Neural-network predictions for known or invented materials

1. amorphous Al58K30P12 oxide: ML-r2SCAN (remark: a learned potential made the glass) ε(0) 6.8
2. a-Si0.275C0.373N0.353:H (49 at.% H, 1.943 g/cm3): ML-r2SCAN (remark: a learned potential made the glass) ε(0) 4.9
3. a-Si0.65Ba0.28Al0.07Ox: ML-r2SCAN (remark: a learned potential made the glass) ε(0) 8
4. amorphous Al34Hf34Si32 oxide: ML-r2SCAN (remark: a learned potential made the glass) ε(0) 9
5. a-B0.4Ti0.34Si0.26Ox: ML-r2SCAN (remark: a learned potential made the glass) ε(0) 7.3
6. a-Ga-In-O (cation ratio Ga:In = 53:47): ML-r2SCAN (remark: a learned potential made the glass) ε(0) 14
7. amorphous Hf40Si35Al15Zr10 oxynitride with 61% N: ML-r2SCAN (remark: a learned potential made the glass) ε(0) 17
8. amorphous Si80B13Zr7 oxide: ML-r2SCAN (remark: a learned potential made the glass) ε(0) 4.2
9. a-Zr0.55Hf0.35Al0.1Ox: ML-r2SCAN (remark: a learned potential made the glass) ε(0) 21
10. a-Nb0.36Pb0.35Y0.29Ox: ML-r2SCAN (remark: a learned potential made the glass) ε(0) 22
11. amorphous Al74B26 oxynitride with 10% N: ML-r2SCAN (remark: a learned potential made the glass) ε(0) 7.5
12. a-Sn0.68Ge0.28Pb0.04Ox: ML-r2SCAN (remark: a learned potential made the glass) ε(0) 13
13. a-Al0.66Ta0.27Hf0.07Ox: ML-r2SCAN (remark: a learned potential made the glass) ε(0) 12
14. a-Si–Te (63 at.% Si and 37 at.% Te): ML-r2SCAN (remark: a learned potential made the glass) ε(0) 13
15. amorphous In49Ge37Mo14 oxide: ML-r2SCAN (remark: a learned potential made the glass) ε(0) 13
16. amorphous Hf50W26La24 oxide: ML-r2SCAN (remark: a learned potential made the glass) ε(0) 18
17. a-Ge–Si–Se (33 at.% Ge, 28 at.% Si and 39 at.% Se): ML-r2SCAN (remark: a learned potential made the glass) ε(0) 14
18. a-Hf-Al-O-N (cation ratio Hf:Al = 77:23, N/(N+O) = 0.12): ML-r2SCAN (remark: a learned potential made the glass) ε(0) 18
19. amorphous Hf91Al9 oxide: ML-r2SCAN (remark: a learned potential made the glass) ε(0) 18
20. a-Ag–Se (46 at.% Ag and 54 at.% Se): ML-r2SCAN (remark: a learned potential made the glass) ε(0) 21
21. a-Al0.49B0.45Ge0.06Ox: ML-r2SCAN (remark: a learned potential made the glass) ε(0) 6.1
22. a-Zn–P–Se (36 at.% Zn, 33 at.% P and 31 at.% Se): ML-r2SCAN (remark: a learned potential made the glass) ε(0) 12
23. amorphous Co39In39Mo22 oxide: ML-r2SCAN (remark: a learned potential made the glass) ε(0) 16
24. amorphous Al41Zr27Ti17La15 oxide: ML-r2SCAN (remark: a learned potential made the glass) ε(0) 18